A fitted model's guesses for materials that may not exist (not calculations)

At the ML-r²SCAN+rVV10 with HSE06 band edges level, single-layer tin monoxide/niobium(110) (remark: this method failed a lab check) shows a Schottky barrier height for electrons of 1.61 eV. According to ML-HSE06, Ni on In's site in Ag2ScInO4 (space group P-3m1) (remark: further charges may be stable) has a trap level Et − Ev (+/0) of 0.18 eV.